Estimated by a model fitted to DFT

α-Al2O3 (space group R-3c), extra Fe atom between lattice sites paired with Ga substituting for Al at nearest-neighbour distance; ML-estimated HSE06; stabilization energy of the pair in Ga_Al(-1) + Fe_i(0) → Ga_Al–Fe_i(-1): 0.84 eV
β-Ga2O3 (space group C2/m), Sn on the Ga sublattice and a single Na atom replacing Ga on neighbouring sites; ML-estimated HSE06 (remark: shallow levels aren't counted); thermodynamic +1/0 level above the valence band: 0.82 eV
monoclinic HfO2, Zr_Hf substitutional defect next to Li substituting for Hf; ML-estimated HSE06; reaction energy gain for Li_Hf(-1) + Zr_Hf(0) → Li_Hf–Zr_Hf(-1): 0.07 eV
wurtzite ZnO, nearest-neighbor pair of rhenium on the zinc site and hafnium substituting for zinc; surrogate HSE06; stabilization energy of the pair in Hf_Zn(+2) + Re_Zn(+2) → Hf_Zn–Re_Zn(+4): -1.61 eV
quartz (SiO2) (space group P3221), Sc substituting for Si immediately neighbouring Zr on the Si sublattice; ML-predicted HSE06 (remark: shallow levels aren't counted); energy of the 0/-1 transition above the valence band top: 1.9 eV
cubic Y2O3 (space group Ia-3), V_Y-C_i pair; surrogate HSE06 (remark: shallow levels aren't counted); +3/+2 charge-state transition energy above the VBM: 0.8 eV
Hf0.5Zr0.5O2 in hafnia's polar orthorhombic form, with Hf and Zr in alternate (001) planes, As substituting for O next to N replacing an O atom; estimated HSE06; stabilization energy of the pair in As_O(+3) + N_O(+1) → As_O–N_O(+4): 2.77 eV
ZrSiO4 (space group I41/amd), Ge_Si-V_O pair; ML-estimated HSE06; binding energy (attraction positive) for Ge_Si(0) + v_O(+2) → Ge_Si–v_O(+2): 0.46 eV
TiN (space group Fm-3m), Cr migration by the vacancy mechanism, rock-salt, on N's site, paired with a vacancy of N; estimated r2SCAN; long-range migration barrier: 3.69 eV
4H-SiC, P at a site normally held by Si and Zn on the Si sublattice side by side; ML-estimated HSE06; binding energy (positive if they attract) (P_Si(+1) + Zn_Si(-2) → P_Si–Zn_Si(-1)): 0.99 eV
monoclinic ZrO2, Ga on Zr's site next to interstitial Cl; estimated HSE06 (remark: shallow levels aren't counted); +3/+2 thermodynamic level below the CBM: 4.93 eV
silicon, Se on Si's site next to interstitial Fe; estimated HSE06 (remark: shallow levels aren't counted); position of the +2/+1 level above the VBM: 0.47 eV